Properties predicted by machine learning (not simulated directly).

With ML-r2SCAN on a learned potential's paths, we obtain for Ti vacancy hopping in C1 Nb1 Ti3 [C2/m, monoclinic] (path: the easiest) an E_mig of 1.24 eV. With ML-r2SCAN meta-GGA, we obtain for Pt1 Sc8 [I4/mmm, tetragonal] an estimated band gap of 0.00 eV.